Surrogate-model predictions

formula	functional	remark	result
ScAuSn(110)/LuNiSb(110) interface	estimated r²SCAN+rVV10	-	work of separation (WoS) 3.31 J/m²
Fd-3m C(111) on P-3m1 SrMg2Bi2(0001)	estimated r²SCAN+rVV10	-	work of separation (WoS) 0.41 J/m²
ScPt3(110)/AgCd2GaS4(100) interface	estimated r²SCAN+rVV10	this method failed a lab check: work of separation	work of separation (WoS) 2.13 J/m²
monoclinic MoO2(100)/NbRh3(110) interface	estimated r²SCAN+rVV10	-	work of separation (WoS) 2.36 J/m²
Rb2Te(111)/Hf2N2S(0001) interface	estimated r²SCAN+rVV10	-	work of separation (WoS) 0.44 J/m²
P-3m1 CaZn2As2(0001) on I4/mmm KAgO(110)	estimated r²SCAN+rVV10	-	work of separation (WoS) 0.63 J/m²
Pnma Pt2Ge3(100) on P-3m1 SrMg2Bi2(10-11)	estimated r²SCAN+rVV10	this method failed a lab check: work of separation	work of separation (WoS) 1.29 J/m²
Fm-3m Rh(110) on Pm-3m LiTl(100)	estimated r²SCAN+rVV10	-	work of separation (WoS) 3 J/m²
Pnma IrGe(011) on P-3m1 SrMg2Sb2(10-11)	estimated r²SCAN+rVV10	this method failed a lab check: work of separation	work of separation (WoS) 1.37 J/m²
Pm-3m TmTl(110) on P63mc GaN(11-20)	estimated r²SCAN+rVV10	this method failed a lab check: work of separation	work of separation (WoS) 1.94 J/m²
P21/m TaSe3(001) on Fm-3m LiI(110)	estimated r²SCAN+rVV10	this method failed a lab check: work of separation	work of separation (WoS) 0.25 J/m²
Ho(10-10)/Nb3Sn(100) interface	estimated r²SCAN+rVV10	-	work of separation (WoS) 3.18 J/m²
TmMg(100)/Bi2Te2Se(0001) interface	estimated r²SCAN+rVV10	this method failed a lab check: work of separation	work of separation (WoS) 2.21 J/m²
Bi(0001) on TiSi2(001) (C49 structure)	estimated r²SCAN+rVV10	this method has passed no lab check, and failed one on pairs that react	interfacial cleavage energy 0.76 J/m²
P6/mmm LaZn5(0001) on P63/mmc Tc(0001)	estimated r²SCAN+rVV10	-	work of separation (WoS) 3.85 J/m²
Li(111)/YPt3(110) interface	estimated r²SCAN+rVV10	-	work of separation (WoS) 3.61 J/m²